A fitted model's guesses.

Compound, Method, Result
Pnma Cd2GeAs4(001) on R-3c Al2O3(01-12), ML-r2SCAN+rVV10 with HSE06 band edges, band offset VBM(Cd₂GeAs₄) − VBM(Al₂O₃) 3.30 eV
R-3m RbLuSe2(10-11) on F-43m ZnSe(110), ML-r2SCAN+rVV10 with HSE06 band edges, band offset VBM(RbLuSe₂) − VBM(ZnSe) 0.53 eV
rhombohedral CaSnF₆(01-12) with a trigonal SrMg₂Sb₂(10-11) overlayer, ML-r2SCAN+rVV10 with HSE06 band edges, band offset VBM(SrMg₂Sb₂) − VBM(CaSnF₆) 7.04 eV
cubic Ge(110) with an orthorhombic GeSe(100) overlayer, ML-r2SCAN+rVV10 with HSE06 band edges, band offset VBM(GeSe) − VBM(Ge) -0.73 eV
trigonal SrZn₂As₂(0001) with a cubic MgS(100) overlayer, ML-r2SCAN+rVV10 with HSE06 band edges, band offset VBM(MgS) − VBM(SrZn₂As₂) -2.03 eV
Fm-3m SrTe(100) on F-43m CdTe(110), ML-r2SCAN+rVV10 with HSE06 band edges, band offset VBM(SrTe) − VBM(CdTe) -0.08 eV
scheelite-type SrZnF₄(112) with a cubic Bi₄Si₃O₁₂(100) overlayer, ML-r2SCAN+rVV10 with HSE06 band edges, band offset VBM(Bi₄Si₃O₁₂) − VBM(SrZnF₄) 2.36 eV
tetragonal CaMoO₄(112) with a hexagonal Na₃As(0001) overlayer, ML-r2SCAN+rVV10 with HSE06 band edges, band offset VBM(Na₃As) − VBM(CaMoO₄) 4.35 eV
c-BN(110) with a cubic K₂O(110) overlayer, ML-r2SCAN+rVV10 with HSE06 band edges, band offset VBM(K₂O) − VBM(BN) 0.43 eV
tetragonal La₂O₂Te(102) with a tetragonal AlInAs₂(001) [zincblende (100)] overlayer, ML-r2SCAN+rVV10 with HSE06 band edges, band offset VBM(AlInAs₂) − VBM(La₂O₂Te) 0.27 eV
monoclinic As₂Te₃(201) with a cubic KBr(110) overlayer, ML-r2SCAN+rVV10 with HSE06 band edges, band offset VBM(KBr) − VBM(As₂Te₃) -1.85 eV
orthorhombic GeAsSe(001) with a cubic SiGe(110) overlayer, ML-r2SCAN+rVV10 with HSE06 band edges, band offset VBM(SiGe) − VBM(GeAsSe) 1.17 eV
P-3m1 HfS2(0001) on F-43m GaP(110), ML-r2SCAN+rVV10 with HSE06 band edges, band offset VBM(HfS₂) − VBM(GaP) -1.02 eV
cubic ZrO₂(110) with a tetragonal SrHCl(001) overlayer, ML-r2SCAN+rVV10 with HSE06 band edges, band offset VBM(SrHCl) − VBM(ZrO₂) -0.44 eV
hexagonal AcBr₃(10-10) with an orthorhombic YAlO₃(100) overlayer, ML-r2SCAN+rVV10 with HSE06 band edges, band offset VBM(YAlO₃) − VBM(AcBr₃) -0.76 eV
tetragonal CuGaS₂(101) with a tetragonal BaWO₄(001) overlayer, ML-r2SCAN+rVV10 with HSE06 band edges, band offset VBM(BaWO₄) − VBM(CuGaS₂) -3.23 eV